Calculated results with some random noise added

cubic diamond (C), pair made of P at a substitutional site and P at a substitutional site (P_C–P_C)
functional: approximate HSE
remark: P_C–P_C(0) has rearranged away from the named sites; the host may rearrange around P_C–P_C(0)
(0/2+) level relative to the valence band maximum: 2.67 eV

alpha-quartz SiO₂ in P3₂21, pair made of Al substituting for Si and C substituting for O (Al_Si–C_O)
functional: approximate HSE
remark: Al_Si–C_O(0) has rearranged away from the named sites; Al_Si–C_O(-1) is lower with its parts further apart
(-/0) level relative to the valence band maximum: 4.76 eV

wurtzite GaN in P63mc, Sn on Ga's site next to a vacancy of N
functional: approximate HSE
(0/+) level relative to the valence band maximum: 2.44 eV

2H-AlN, pair made of B substituting for Al and Ca substituting for Al (B_Al–Ca_Al)
functional: approximate HSE
(0/+) level relative to the valence band maximum: 0.65 eV

zinc-blende AlAs in F4̄3m, pair made of C substituting for As and an Al monovacancy (C_As–V_Al)
functional: approximate HSE
remark: C_As–v_Al(0) can rearrange into a lower defect; C_As–v_Al can rearrange into a lower defect
(-/0) level relative to the valence band maximum: 0.62 eV

Cu2O in Pn-3m, Mg on Cu's site
functional: approximate HSE
remark: the host may rearrange around Mg_Cu(-1)
(-/0) level relative to the valence band maximum: 1.59 eV

rhombohedral LaAlO₃, pair made of Mg substituting for Al and a La monovacancy (Mg_Al–V_La)
functional: approximate HSE
remark: the host may rearrange around Mg_Al–v_La(+1); a lower state of Mg_Al–v_La(+1) may be missing; the host may rearrange around Mg_Al–v_La(0)
(0/+) level relative to the valence band maximum: 1.01 eV

monoclinic ZrO2 in P21/c, Si on Zr's site next to a vacancy of Zr
functional: approximate HSE
remark: the host may rearrange around Si_Zr–v_Zr(0); Si_Zr–v_Zr(-4) may not be converged
(4-/0) level relative to the valence band maximum: 1.39 eV